Q: What does ML-r2SCAN+rVV10 with HSE06 band edges give for Fm-3m ScSe (100) on I-42d MgSiAs2 (110) (remark: this method failed a lab check)?
A: The Schottky barrier to the conduction band is 0.71 eV.